Estimates, from a fitted model

Columns: ML-estimated elastic constant C12 [gigapascals]; ML-estimated Young modulus [GPa]; ML-estimated highest phonon frequency [cm-1]; ML-estimated linear thermal expansion coefficient [10⁻⁶/K]; ML-estimated Debye temperature [kelvin]
ClSrF₃: 24, 40.0, 590, 27.9, 250
Lu₃DyGe₄O₁₄: 100, 163, 912, 4.2, 420
tetragonal SrBr₀.₇₄Cl₀.₂₆F (space group P4/nmm): 28, 60, 325, 24.5, 260
Ti₃Zr₅: 73, 92, 196, 7.3, 280
TiBe2Te4: 19, 53, 491, 15.2, 220
ZrN0.748As0.187: 110, 291, 516, 9.2, 480
cubic Nb₂MnPb₃O₉ (space group Pm-3m): 80, 137, 761, 8.1, 340
NaBr₀.₇₅Cl₀.₂₅: 12, 30.0, 170, 41.1, 230
Nb₀.₂₁Mo₀.₇₉: 150, 295, 270, 5.8, 420
Al0.98Fe0.02: 55, 96, 334, 20.6, 460
P2O: 9, 35.3, 814, 15.8, 310
Mg3STe2: 35, 39.2, 328, 4.9, 230
In₆Al₃Zr₉Yb₂: 50, 133, 307, 10.9, 280
VSeKO₆: 31, 54, 997, 20.3, 330
Ca₂O: 29, 42.1, 338, 22.6, 340
CdFeO₂: 110, 131, 471, 11.0, 370
V₀.₉Al₀.₁: 120, 152, 352, 9.2, 430
cubic NiMgCe₄ (space group F-43m): 25, 43.0, 230, 15.0, 160
AgGa₇O₁₁: 150, 167, 799, 6.8, 470
Ni₀.₆₀₈Mn₂.₄₃₂Al₀.₈₈Ta₀.₀₈: 55, 192, 365, 14.9, 450